Compound & Symmetry & Theory & Result \\
\hline
Ga3Rh & Immm & ML-r2SCAN & 11 component of the elastic stiffness tensor in Voigt notation 164 GPa \\
CCaF & C2/m & ML-r2SCAN shifted to the HSE06 gap & Abbe number (ν$_{d}$) 38.1 \\
MgPd$_{3}$Ga$_{4}$ intermetallic & R3 & ML-r2SCAN & lowest free-carrier plasma energy 4.48 eV \\
Al3CrMn4 & P4/mmm & ML-r2SCAN & reflectivity (450 nm) 47.8 % \\